# Machine-learning estimates for materials that may not exist (not simulated directly)

Cr3Cu6Sb3O16 [P21] by ML-r2SCAN => 66 component of the elastic stiffness tensor in Voigt notation 64 GPa